Task: estimate the ML-r2SCAN with HSE06's shift result for melt-quenched amorphous SiBAlSrOxNy (Si:B:Al:Sr = 51:23:15:11, O:N = 59:41) (remark: a learned potential made the glass; this method failed a lab check).
Answer: predicted Tauc gap 5.19 eV

Task: estimate the ML-r2SCAN+rVV10 with HSE06 band edges result for BaNiO3(10-10) covered by SrF2(111).
Answer: valence offset (film less substrate) -3.32 eV